## Fe49P26W19Nb6 metallic glass
ML-r²SCAN results
remark: a learned potential made the glass; the modulus is about 15% above a fully relaxed glass's
Young's modulus: 165 GPa